Estimates for ideal, clean interfaces

- hexagonal ZrB₂ (101̄1)/bcc Ta (111): ML-predicted r²SCAN+rVV10 interfacial work of separation 3.9 J m⁻²
- C2/m TaAs2(20-1) on P6/mmm ThNi2(0001): ML-predicted r²SCAN+rVV10 interfacial work of separation 3.3 J m⁻²